The numbers that follow are not calculations or measurements: all are machine-learned estimates of what the specified method would give. Some random noise has been added.

The relaxed separation energy per unit area that estimated r2SCAN+rVV10 assigns to TaN-terminated TaN (11-21) (ε-TaN structure) covered first with a sheet density of 5.7e14 phosphorus atoms per cm² and then with Cr (110) (remark: this method has passed no lab check, and failed one on pairs that react) is about 2.1 J m-2.
Entry for an interstitial manganese atom at the interface that Ge (001) forms with a-Zr0.8Sc0.2O1.9 (remark: an idealized interface; a learned potential made the glass): estimated DFT (r2SCAN) dopant segregation energy (best interface site relative to the semiconductor interior, negative if the interface is preferred) = about -1.33 eV.
In estimated hybrid DFT (HSE06), the association energy for neutral defects (positive means attraction) associated with the complex formed by sulfur in an interstitial position and a manganese-for-indium substitution in bixbyite indium(III) oxide is 2.1 eV.
For K (110) on Ta-terminated TaN (0001) (tungsten carbide structure) with a sheet density of 1.3e15 chlorine atoms per cm² where the two meet (remark: not checked against measurements), the work of adhesion (energy per area to part the interface into relaxed surfaces, leaving the impurity where the energy is lower) at the estimated DFT (r2SCAN) level of theory is 0.1 J m-2.
The value we adopt for the estimated DFT (r2SCAN) segregation energy of nitrogen occupying one Si site at the interface that Si (001) forms with EuSi2 (remark: an idealized interface) is about -4.42 eV.
Estimated E_bind (neutral defects, > 0 is attractive) for the tin–yttrium complex (Sn_Hf–Y_Hf) in monoclinic hafnia (P2₁/c, No. 14) (estimated hybrid DFT (HSE06)): 0.5 eV.
Modelling interstitial sodium at the buried interface of CaSi (CrB type)-covered Si (110) (remark: an idealized interface) with estimated DFT (r2SCAN), one finds that the minimum segregation energy (interface minus semiconductor interior, at the most favourable site) is about -0.12 eV.
We consider the LaGa2/Ge (001) interface with an extra manganese atom between lattice sites (remark: an idealized interface), for which the estimated DFT (r2SCAN) interfacial segregation energy is -2.3 eV.
[estimated hybrid DFT (HSE06)] The binding energy Eb for neutral defects (positive = bound) for the Ca_Ti–V_O complex in rutile titanium dioxide (P4_2/mnm, No. 136) is 4.1 eV.
Result for the Nb (110)/Ta2C (01-11) (anti-CdI2 type) interface with sulfur at 3.4 atoms per nm² (remark: not checked against measurements), estimated DFT (r2SCAN) level, relaxed separation work (lower of the values for leaving the impurity on the film or on the substrate): 2.0 J m-2.
Property: trap binding energy (last interstitial only, all species neutral, positive if trapped); system: interstitial manganese attached to the SV complex in diamond cubic Si (Fd-3m); estimated hybrid DFT (HSE06) value: 2.84 eV.
